Estimates for ideal, clean interfaces

{"compound": "W (100) (Im-3m)/cubic YNiSb (100) stack", "method": "estimated r²SCAN+rVV10", "remark": "this method failed a lab check: work of separation", "ideal work of separation (W_sep) [J m-2]": 3.2}
{"compound": "Sn-terminated 211 MAX-structured Zr2SnC (0001)–Pd (111) interface", "method": "estimated r²SCAN+rVV10", "remark": "this method has passed no lab check, and failed one on pairs that react", "separation work [J m-2]": 3.81}
{"compound": "orthorhombic Pd2B (110)/cubic Pt (100) stack", "method": "estimated r²SCAN+rVV10", "ideal work of separation (W_sep) [J m-2]": 3.61}
{"compound": "tetragonal VNi3 (101)/cubic Au (111) stack", "method": "estimated r²SCAN+rVV10", "ideal work of separation (W_sep) [J m-2]": 3.64}
{"compound": "cubic NaCl (100)/tetragonal BiOCl (001) stack", "method": "estimated r²SCAN+rVV10", "ideal work of separation (W_sep) [J m-2]": 0.36}
{"compound": "cubic Al (111)/tetragonal Co2B (211) stack", "method": "estimated r²SCAN+rVV10", "ideal work of separation (W_sep) [J m-2]": 3.85}
{"compound": "I4/mcm Ta2B(211) on Pm-3m NiAl(110)", "method": "estimated r²SCAN+rVV10", "ideal work of separation (W_sep) [J m-2]": 4.18}
{"compound": "P63/mcm Y5Si3(10-10) on R-3m SrCN2(11-20)", "method": "estimated r²SCAN+rVV10", "remark": "this method failed a lab check: work of separation", "ideal work of separation (W_sep) [J m-2]": 1.13}
{"compound": "Pm-3m TiTc(111) on Fm-3m BaF2(111)", "method": "estimated r²SCAN+rVV10", "remark": "this method failed a lab check: work of separation", "ideal work of separation (W_sep) [J m-2]": 1.41}
{"compound": "ZrO2 (210) (polar orthorhombic hafnia type)–Cd (0001) interface", "method": "estimated r²SCAN+rVV10", "remark": "this method failed a lab check: a work of adhesion's change between two substrates", "separation work [J m-2]": 0.66}
{"compound": "P-3m1 Ge2Sb2Te5(0001) on Fm-3m Rb2Se(111)", "method": "estimated r²SCAN+rVV10", "ideal work of separation (W_sep) [J m-2]": 0.21}
{"compound": "cubic LaSb (100)/hexagonal MoP (10-10) stack", "method": "estimated r²SCAN+rVV10", "ideal work of separation (W_sep) [J m-2]": 1.48}
{"compound": "hexagonal BaAg5 (0001)/hexagonal LaCu2 (0001) stack", "method": "estimated r²SCAN+rVV10", "ideal work of separation (W_sep) [J m-2]": 2.08}
{"compound": "Fm-3m Cu(110) on Pm-3n Mo3Si(110)", "method": "estimated r²SCAN+rVV10", "ideal work of separation (W_sep) [J m-2]": 4.29}
{"compound": "TiSi2 (001) (Cmcm)/orthorhombic ZnGeN2 (100) stack", "method": "estimated r²SCAN+rVV10", "remark": "this method failed a lab check: work of separation", "ideal work of separation (W_sep) [J m-2]": 1.98}
{"compound": "hexagonal AuSn (10-11)/cubic KCl (100) stack", "method": "estimated r²SCAN+rVV10", "remark": "this method failed a lab check: work of separation", "ideal work of separation (W_sep) [J m-2]": 0.35}
{"compound": "P213 CoSi(100) on I4/mcm Co2B(101)", "method": "estimated r²SCAN+rVV10", "ideal work of separation (W_sep) [J m-2]": 4.03}
{"compound": "P4132 Nb3Al2C(100) on Pm-3m Na3OCl(100)", "method": "estimated r²SCAN+rVV10", "remark": "this method failed a lab check: work of separation", "ideal work of separation (W_sep) [J m-2]": 1.87}
{"compound": "tetragonal La2O2Te (101)/rhombohedral RbYS2 (11-20) stack", "method": "estimated r²SCAN+rVV10", "ideal work of separation (W_sep) [J m-2]": 0.84}
{"compound": "P4/nmm TmOI(001) on Pnma Sr2Sn(001)", "method": "estimated r²SCAN+rVV10", "ideal work of separation (W_sep) [J m-2]": 0.58}
{"compound": "cubic TiIr3 (111)/cubic V3Ge (100) stack", "method": "estimated r²SCAN+rVV10", "ideal work of separation (W_sep) [J m-2]": 5.09}
{"compound": "monoclinic Y2GeO5 (10-1)/orthorhombic BiF3 (010) stack", "method": "estimated r²SCAN+rVV10", "ideal work of separation (W_sep) [J m-2]": 1.07}
{"compound": "I4/mmm Pa(110) on P3221 SiO2(10-10)", "method": "estimated r²SCAN+rVV10", "remark": "this method failed a lab check: work of separation", "ideal work of separation (W_sep) [J m-2]": 3.65}
{"compound": "P-3m1 La2O3(01-11) on R-3m RbTmS2(0001)", "method": "estimated r²SCAN+rVV10", "ideal work of separation (W_sep) [J m-2]": 0.28}
{"compound": "hexagonal WC (11-20)/trigonal Ti3O (10-10) stack", "method": "estimated r²SCAN+rVV10", "ideal work of separation (W_sep) [J m-2]": 4.91}
{"compound": "C2221 Y3TaO7(110) on Fm-3m CdF2(111)", "method": "estimated r²SCAN+rVV10", "ideal work of separation (W_sep) [J m-2]": 2.08}
{"compound": "cubic CdS (110)/tetragonal InGaAs2 (112) [zincblende (110)] stack", "method": "estimated r²SCAN+rVV10", "ideal work of separation (W_sep) [J m-2]": 1.3}
{"compound": "zircon-structured YVO4 (110)–Tl (0001) interface", "method": "estimated r²SCAN+rVV10", "remark": "this method failed a lab check: a work of adhesion's change between two substrates", "separation work [J m-2]": 0.47}
{"compound": "rhombohedral Ge4As2Te7 (0001)/cubic Cs2PtCl6 (111) stack", "method": "estimated r²SCAN+rVV10", "ideal work of separation (W_sep) [J m-2]": 0.24}
{"compound": "hexagonal Ta5N6 (10-10)/triclinic HfZrO4 (001) [baddeleyite (001)] stack", "method": "estimated r²SCAN+rVV10", "remark": "this method failed a lab check: work of separation", "ideal work of separation (W_sep) [J m-2]": 2.93}
{"compound": "P42/mnm TaO2(110) on Pm-3m SmRh(110)", "method": "estimated r²SCAN+rVV10", "ideal work of separation (W_sep) [J m-2]": 2.38}
{"compound": "hexagonal PtSn (10-10)/tetragonal AgAlSe2 (110) stack", "method": "estimated r²SCAN+rVV10", "remark": "this method failed a lab check: work of separation", "ideal work of separation (W_sep) [J m-2]": 1.18}